Cu29Zr28N18Te25 glass (at.%) was studied in ML-r²SCAN (remark: a learned potential made the glass), where its E_form equals -0.64 eV per atom.
Within ML-r2SCAN+rVV10, amorphous Zn81Sn19 oxide (remark: a learned potential made the glass) is found to have an E_form of -1.60 eV per atom.
Within ML-r2SCAN+rVV10, SnO2–BaO–In2O3 glass (50.5 mol% SnO2, 39.6 mol% BaO, 9.9 mol% In2O3) (remark: a learned potential made the glass) is found to have an E_form of -2.14 eV per atom.
Within ML-r2SCAN+rVV10, amorphous Hf63Nb37 oxide (remark: a learned potential made the glass) is found to have an E_form of -3.39 eV per atom.
amorphous In61Ga31Y8 oxide was studied in ML-r2SCAN+rVV10 (remark: a learned potential made the glass), where its E_form equals -2.01 eV per atom.
Ge43Sb16Te41 glass (at.%) was studied in ML-r2SCAN+rVV10 (remark: a learned potential made the glass), where its E_form equals 0.09 eV per atom.
Ga2O3–Ta2O5 glass (56 mol% Ga2O3, 44 mol% Ta2O5) was studied in ML-r2SCAN+rVV10 (remark: a learned potential made the glass), where its E_form equals -2.52 eV per atom.
Within ML-r2SCAN+rVV10, ZrO2–Nb2O5–HfO2 glass (82.2 mol% ZrO2, 11.1 mol% Nb2O5, 6.7 mol% HfO2) (remark: a learned potential made the glass) is found to have an E_form of -3.49 eV per atom.
Within ML-r2SCAN+rVV10, Al0.51Si0.44B0.05O0.25N0.98 glass (remark: a learned potential made the glass) is found to have an E_form of -1.55 eV per atom.
amorphous Zr48La47Ge5 oxide was studied in ML-r2SCAN+rVV10 (remark: a learned potential made the glass), where its E_form equals -3.64 eV per atom.
glassy Ga48Al16Ge36 (at.%) was studied in ML-r2SCAN+rVV10 (remark: a learned potential made the glass), where its E_form equals 0.10 eV per atom.
Within ML-r2SCAN+rVV10, Nb2O5–SiO2 glass (44.9 mol% Nb2O5, 55.1 mol% SiO2) (remark: a learned potential made the glass) is found to have an E_form of -2.88 eV per atom.
Al2O3–SiO2–Bi2O3 glass (54.9 mol% Al2O3, 36.1 mol% SiO2, 9 mol% Bi2O3) was studied in ML-r2SCAN+rVV10 (remark: a learned potential made the glass), where its E_form equals -2.96 eV per atom.
glassy Co46Ni44Zr10 (at.%) was studied in ML-r²SCAN (remark: a learned potential made the glass), where its E_form equals -0.02 eV per atom.
Se90Ga10 glass was studied in ML-r2SCAN+rVV10 (remark: a learned potential made the glass), where its E_form equals -0.07 eV per atom.
Hf0.92Si0.08O1.41N0.4 glass was studied in ML-r2SCAN+rVV10 (remark: a learned potential made the glass), where its E_form equals -3.19 eV per atom.
Within ML-r²SCAN, glassy Fe57Nb10B33 (at.%) (remark: a learned potential made the glass) is found to have an E_form of -0.06 eV per atom.
In2O3–Al2O3–SiO2–Nb2O5 glass (64.2 mol% In2O3, 12.8 mol% Al2O3, 16.5 mol% SiO2, 6.4 mol% Nb2O5) was studied in ML-r2SCAN+rVV10 (remark: a learned potential made the glass), where its E_form equals -2.19 eV per atom.
Within ML-r²SCAN, glassy W81Cu19 (at.%) (remark: a learned potential made the glass) is found to have an E_form of 0.44 eV per atom.
Within ML-r²SCAN, glassy Fe60Ta12Zr7B21 (at.%) (remark: a learned potential made the glass) is found to have an E_form of -0.01 eV per atom.
amorphous Si59N41 oxynitride with 11% N was studied in ML-r2SCAN+rVV10 (remark: a learned potential made the glass), where its E_form equals -2.19 eV per atom.
Within ML-r2SCAN+rVV10, amorphous Si58P28Te14 oxide (remark: a learned potential made the glass) is found to have an E_form of -2.47 eV per atom.
glassy Ti72Si10B18 (at.%) was studied in ML-r²SCAN (remark: a learned potential made the glass), where its E_form equals -0.28 eV per atom.
Ta2O5–SiO2–Nb2O5 glass (35.6 mol% Ta2O5, 48.5 mol% SiO2, 15.9 mol% Nb2O5) was studied in ML-r2SCAN+rVV10 (remark: a learned potential made the glass), where its E_form equals -2.96 eV per atom.